# Estimates from a network trained on simulations for materials that may not exist

At the ML-r²SCAN level, the B impurity in Pd at T = 650 K shows a free energy of segregation to grain boundaries of -0.32 eV.
According to ML-RPBE, the (1 1 0) surface of Cr₇IrO₁₂ in No. 1 has an adsorption energy of N by RPBE of 0.26 eV.
At the ML-r2SCAN+rVV10 with HSE06 band edges level, AlAsO₄(011̄2) covered by LiI(100) shows a valence offset (film less substrate) of 3.16 eV.
According to ML-HSEsol, Sr₇Zn₅Cu₁₄SeS₁₈ in No. 2 has an electronic permittivity of 6.18.